Estimated by a model fitted to DFT

formula	theory	remark	W_sep [J m⁻²]
Y2BiO2 (001) on top of Ir2Si (100)	ML-estimated r²SCAN+rVV10	-	3.2
TmIn3 (110) on top of LuN (100)	ML-estimated r²SCAN+rVV10	this method failed a lab check: work of separation	1.2
Cu2CdSnTe4 (001) on top of FeSi (100)	ML-estimated r²SCAN+rVV10	-	1.7
Sn (100) on top of ZrSiO4 (100)	ML-estimated r²SCAN+rVV10	this method failed a lab check: work of separation	0.7
VIr3 (110) on top of CdP2 (100)	ML-estimated r²SCAN+rVV10	this method failed a lab check: work of separation	2.8
Ti2O (10-10) on top of V2AlC (0001)	ML-estimated r²SCAN+rVV10	-	5.3
ThGe (100) on top of ThS2 (001)	ML-estimated r²SCAN+rVV10	this method failed a lab check: work of separation	1.2
W2C (010) on top of NiAl (111)	ML-estimated r²SCAN+rVV10	-	4.8
NbP (001) on top of Co2FeAl (100)	ML-estimated r²SCAN+rVV10	-	4.4
I41/amd Sn(101) on P6/mmm HfB2(11-20)	ML-estimated r²SCAN+rVV10	-	2.5
ScTe (10-10) on top of InS (010)	ML-estimated r²SCAN+rVV10	this method failed a lab check: work of separation	1
interface between Al3Sc (111) and Pt-ended PtCoO2 (0001)	ML-estimated r²SCAN+rVV10	this method has passed no lab check, and failed one on pairs that react	5.9
TaIr3 (110) on top of Bi2Te3 (0001)	ML-estimated r²SCAN+rVV10	this method failed a lab check: work of separation	2.2
NdCd (110) on top of CaNb2O6 (100)	ML-estimated r²SCAN+rVV10	this method failed a lab check: work of separation	1.2
Pnma TcP3(100) on Pnma BaI2(100)	ML-estimated r²SCAN+rVV10	-	0.6
Pm-3m LaSn3(111) on P4/nmm LaOF(101)	ML-estimated r²SCAN+rVV10	this method failed a lab check: work of separation	0.8
MgI2 (0001) on top of SrCaGe (001)	ML-estimated r²SCAN+rVV10	-	0.3
P4/mmm CoPt(100) on I4/mmm NbGa3(001)	ML-estimated r²SCAN+rVV10	-	4.1
Fm-3m Pb(100) on P42/mnm TiO2(100)	ML-estimated r²SCAN+rVV10	this method failed a lab check: work of separation	0.4
Zr5Te4 (110) on top of Ti6Ge5 (010)	ML-estimated r²SCAN+rVV10	-	1.4
WC (10-10) on top of Zr2Ni (110)	ML-estimated r²SCAN+rVV10	-	4.8
TiH2 (101) on top of ZnCN2 (110)	ML-estimated r²SCAN+rVV10	this method failed a lab check: work of separation	0.8
interface between Nb (110) and W2B (101)	ML-estimated r²SCAN+rVV10	this method has passed no lab check, and failed one on pairs that react	5.4
Ta5Si3 (110) on top of ScPtSb (110)	ML-estimated r²SCAN+rVV10	this method failed a lab check: work of separation	3
Pmn21 Cu2ZnSiS4(010) on Pnma CuSbS2(001)	ML-estimated r²SCAN+rVV10	-	0.8
W2B (001) on top of ZrW2 (100)	ML-estimated r²SCAN+rVV10	-	6.4
Ti5Se4 (100) on top of Yb (111)	ML-estimated r²SCAN+rVV10	-	1.3
ErAs (100) on top of ScGe (001)	ML-estimated r²SCAN+rVV10	-	1.2
BaCu2S2 (100) on top of rhombohedral InSe (0001)	ML-estimated r²SCAN+rVV10	-	0.5
YP (100) on top of Zr5Ge3 (10-10)	ML-estimated r²SCAN+rVV10	-	2.3
ScNi2 (100) on top of Cu6Sn5 (100)	ML-estimated r²SCAN+rVV10	-	3
interface between CuZn (110) and YSi (111)	ML-estimated r²SCAN+rVV10	this method has passed no lab check, and failed one on pairs that react	2.1